Surrogate-model predictions

{"compound": "R-3m RbHoS2(0001) on Fm-3m CaF2(111)", "method": "ML-estimated r2SCAN+rVV10", "work of separation [J m-2]": 0.16}
{"compound": "Ni (111) deposited on Li₂O (110)", "method": "ML-estimated r2SCAN+rVV10", "remark": "this method failed a lab check: a work of adhesion's change between two substrates", "work of separation [J m-2]": 1.37}
{"compound": "Fm3̄m NiO (100) on Pa3̄ MgSe₂ (100)", "method": "ML-estimated r2SCAN+rVV10", "work of separation [J m-2]": 0.65}
{"compound": "Al (001) deposited on B-terminated VB₂ (0001)", "method": "ML-estimated r2SCAN+rVV10", "remark": "this method has passed no lab check, and failed one on pairs that react", "work of separation [J m-2]": 2.98}
{"compound": "Pnma Ru₄Si₃ (001) on Pnma NiGe (101)", "method": "ML-estimated r2SCAN+rVV10", "work of separation [J m-2]": 3.42}
{"compound": "F4̄3m BeS (110) on F4̄3m LuNiSb (110)", "method": "ML-estimated r2SCAN+rVV10", "work of separation [J m-2]": 0.9}
{"compound": "P4̄2₁c Pd₄Se (100) on Pm3̄m CoGa (110)", "method": "ML-estimated r2SCAN+rVV10", "work of separation [J m-2]": 3.38}
{"compound": "I4₁/amd ThCl₄ (001) on Pnma Sb₂Se₃ (100)", "method": "ML-estimated r2SCAN+rVV10", "work of separation [J m-2]": 0.24}
{"compound": "Pm3̄m Fe₄N (111) on Pnnm OsSb₂ (110)", "method": "ML-estimated r2SCAN+rVV10", "remark": "this method failed a lab check: work of separation", "work of separation [J m-2]": 2.66}
{"compound": "Pm3̄m TaIr₃ (100) on P6₃22 Ni₃N (0001)", "method": "ML-estimated r2SCAN+rVV10", "work of separation [J m-2]": 5.52}
{"compound": "Al (111) deposited on CaTiO₃ (100)", "method": "ML-estimated r2SCAN+rVV10", "remark": "this method failed a lab check: a work of adhesion's change between two substrates", "work of separation [J m-2]": 1.05}
{"compound": "P4mm BaTiO₃ (110) on I4/mmm Na₂HgO₂ (110)", "method": "ML-estimated r2SCAN+rVV10", "work of separation [J m-2]": 0.77}
{"compound": "P2₁/c Ag₂SiS₃ (101̄) on Cccm SrGa₂Te₄ (010)", "method": "ML-estimated r2SCAN+rVV10", "work of separation [J m-2]": 0.59}
{"compound": "Fm3̄m Rb₂Te (111) on Fm3̄m Rb₂PtCl₆ (111)", "method": "ML-estimated r2SCAN+rVV10", "work of separation [J m-2]": 0.25}
{"compound": "Be (0001) deposited on TiC (001)", "method": "ML-estimated r2SCAN+rVV10", "remark": "this method has passed no lab check, and failed one on pairs that react", "work of separation [J m-2]": 2.52}
{"compound": "Rh (111) deposited on Sr-terminated SrMoO₃ (001)", "method": "ML-estimated r2SCAN+rVV10", "remark": "this method has passed no lab check, and failed one on pairs that react", "work of separation [J m-2]": 1.59}
{"compound": "Pnma NiGe (001) on P4̄m2 CdZnTe₂ (100) [zincblende (110)]", "method": "ML-estimated r2SCAN+rVV10", "remark": "this method failed a lab check: work of separation", "work of separation [J m-2]": 0.77}
{"compound": "Pm3̄m ScPt (111) on Fm3̄m Pd (111)", "method": "ML-estimated r2SCAN+rVV10", "work of separation [J m-2]": 3.76}
{"compound": "Pm3̄m MgAg (111) on P4/mmm TiAl (001)", "method": "ML-estimated r2SCAN+rVV10", "work of separation [J m-2]": 2.87}
{"compound": "Fm3̄m NaF (100) on P3̄m1 SrMg₂As₂ (0001)", "method": "ML-estimated r2SCAN+rVV10", "work of separation [J m-2]": 0.55}
{"compound": "Pm-3m ScAl3(111) on P3121 GeO2(10-10)", "method": "ML-estimated r2SCAN+rVV10", "remark": "this method failed a lab check: work of separation", "work of separation [J m-2]": 2.91}
{"compound": "P212121 As2O5(100) on F-43m ZnTe(100)", "method": "ML-estimated r2SCAN+rVV10", "work of separation [J m-2]": 1.65}
{"compound": "P6₃/mmc Ta₄AlC₃ (0001) on Pm3̄m HoRh (111)", "method": "ML-estimated r2SCAN+rVV10", "work of separation [J m-2]": 4.08}
{"compound": "P4₂/n Zr₃Ge (100) on P4/nmm InBi (001)", "method": "ML-estimated r2SCAN+rVV10", "work of separation [J m-2]": 2.12}